Output of a DFT surrogate for real and hypothetical materials

ML-r2SCAN meta-GGA run on HfMn2V16TeSe19 [P-1] finished: estimated VBM–CBM gap = 0.59 eV
ML-r2SCAN+rVV10 run on amorphous Zn72P28 oxynitride with 16% N (remark: a learned potential made the glass) finished: Young modulus = 86 GPa
ML-r2SCAN+rVV10 run on zinc metasilicate (010)/dicalcium germanide (001) (remark: this method failed a lab check) finished: work of separation W_sep = 1.72 J m-2
ML-r2SCAN+rVV10 run on a-H₁₉N₂₁Ta₆₀ (2.428 g/cm3) (remark: a learned potential made the glass) finished: Young modulus = 240 GPa
ML-r2SCAN+rVV10 run on Ni(001) on Mo2N(101) (anti-anatase structure) (remark: this method failed a lab check) finished: work of separation W_sep = 4.00 J m-2
an ML model of the study of a defect (r2SCAN, against HSE06's band edges, with one trapped carrier's self-interaction removed) run on Hf₂Sc₉N₃O₁₃ [Pnma, #62], point defect Znᵢ (remark: further charges may be stable) finished: E_form (mid-gap Fermi level, growth conditions favoring the defect) = 1.36 eV
ML-r2SCAN meta-GGA run on erbium antimonide–zinc selenide (110) interface finished: interfacial energy σ = -0.59 J m-2
ML-r2SCAN meta-GGA run on Bi2Te4O11 [C2/c] finished: mh = 2.88 m_0